Machine-learning estimates, not calculations

estimated r2SCAN+rVV10 gives K (110) grown on V$_{8}$N (100) a work of separation (WoS) of 1.02 J/m².

estimated r2SCAN+rVV10 predicts that P4/mbm Mo3B2(201) on P-6m2 WN(10-10) has a work of separation (WoS) of 2.57 J/m².

estimated r2SCAN+rVV10 gives TaNi$_{3}$ (100) grown on V (100) a work of separation (WoS) of 4.37 J/m².

estimated r2SCAN+rVV10 gives Ge (100) grown on SrMoO$_{4}$ (101) a work of separation (WoS) of 0.39 J/m².

estimated r2SCAN+rVV10 gives P6/mmm YCo5(11-21) on Fm-3m CsH(100) (remark: this method failed a lab check: work of separation) a work of separation (WoS) of 1.1 J/m².

estimated r2SCAN+rVV10 gives Pm-3m HoTl(110) on P42/mnm TiO2(110) (remark: this method failed a lab check: work of separation) a work of separation (WoS) of 2.17 J/m².

estimated r2SCAN+rVV10 predicts that HfTe$_{2}$ (0001) grown on YZn (100) has a work of separation (WoS) of 1.63 J/m².

estimated r2SCAN+rVV10 gives Rb$_{2}$O (100) grown on MgF$_{2}$ (100) a work of separation (WoS) of 0.25 J/m².

estimated r2SCAN+rVV10 predicts that CsBr (100) grown on NdSe$_{2}$ (100) has a work of separation (WoS) of 0.43 J/m².

estimated r2SCAN+rVV10 predicts that Pbcn BiVO4(010) on R-3c RhF3(01-12) has a work of separation (WoS) of 1.54 J/m².

estimated r2SCAN+rVV10 gives HgIn (11$\bar{2}$0) grown on Mg (0001) a work of separation (WoS) of 1.25 J/m².

estimated r2SCAN+rVV10 predicts that RuB$_{2}$ (110) grown on Sr$_{2}$Sn (100) (remark: this method failed a lab check: work of separation) has a work of separation (WoS) of 1.44 J/m².

estimated r2SCAN+rVV10 predicts that PtTe (0001) grown on Ta$_{2}$C (10$\bar{1}$0) has a work of separation (WoS) of 2.58 J/m².

estimated r2SCAN+rVV10 gives Cu$_{3}$Ge (100) grown on Ga (100) a work of separation (WoS) of 1.82 J/m².

estimated r2SCAN+rVV10 predicts that TaSi$_{2}$ (10$\bar{1}$0) grown on MgPd (100) has a work of separation (WoS) of 3.54 J/m².

estimated r2SCAN+rVV10 gives P42/mnm MoO2(100) on Cm AlGa3N4(010) [wurtzite (11-20)] (remark: this method failed a lab check: work of separation) a work of separation (WoS) of 1.1 J/m².

estimated r2SCAN+rVV10 predicts that Sr$_{2}$Ru$_{3}$O$_{10}$ (10$\bar{1}$) grown on TaRu (101) has a work of separation (WoS) of 4.94 J/m².

estimated r2SCAN+rVV10 gives P6/mmm AlB2(0001) on P21/m HfTe3(001) a work of separation (WoS) of 0.51 J/m².

estimated r2SCAN+rVV10 gives SnSe (100) [Pnma] grown on cubic ZrO$_{2}$ (111) a work of separation (WoS) of 0.4 J/m².

estimated r2SCAN+rVV10 predicts that Fm-3m Be2C(111) on Pna21 CdP2(100) has a work of separation (WoS) of 0.65 J/m².

estimated r2SCAN+rVV10 gives Cu$_{3}$Au (110) grown on hexagonal Co (10$\bar{1}$0) a work of separation (WoS) of 3 J/m².

estimated r2SCAN+rVV10 gives Ta$_{2}$N (11$\bar{2}$$\bar{1}$) grown on Hf (0001) a work of separation (WoS) of 4.9 J/m².

estimated r2SCAN+rVV10 gives P6/mmm ZrB2(11-20) on P-6m2 NbN(10-10) a work of separation (WoS) of 2.95 J/m².

estimated r2SCAN+rVV10 predicts that a film of CuPd (110) on caesium chloride-type RuSi (110) (remark: this method has passed no lab check, and failed one on pairs that react) has an interfacial cleavage energy of 3.67 J/m².

estimated r2SCAN+rVV10 gives HfRu (100) grown on RuO$_{2}$ (110) a work of separation (WoS) of 6.21 J/m².

estimated r2SCAN+rVV10 gives Sr (10$\bar{1}$0) grown on PdGe (011) a work of separation (WoS) of 2.12 J/m².

estimated r2SCAN+rVV10 gives Ba$_{3}$MgNb$_{2}$O$_{9}$ (0001) grown on ScAl$_{3}$N$_{4}$ (010) [wurtzite (11-20)] a work of separation (WoS) of 1.75 J/m².

estimated r2SCAN+rVV10 predicts that hexagonal Co (10$\bar{1}$0) grown on Sr$_{2}$Si (010) (remark: this method failed a lab check: work of separation) has a work of separation (WoS) of 2.48 J/m².

estimated r2SCAN+rVV10 predicts that ScSb (100) grown on Sb$_{2}$Se$_{3}$ (101) (remark: this method failed a lab check: work of separation) has a work of separation (WoS) of 0.54 J/m².

estimated r2SCAN+rVV10 gives LuIr$_{2}$ (111) grown on SrGeTeO$_{6}$ (0001) (remark: this method failed a lab check: work of separation) a work of separation (WoS) of 1.99 J/m².

estimated r2SCAN+rVV10 predicts that AlB2-type YSi$_{2}$ (11$\bar{2}$0) grown on MoB$_{2}$ (01$\bar{1}$2) has a work of separation (WoS) of 2.87 J/m².

estimated r2SCAN+rVV10 predicts that a film of Cu (001) on rock salt-type LiF (110) (remark: this method failed a lab check: a work of adhesion's change between two substrates) has an interfacial cleavage energy of 0.56 J/m².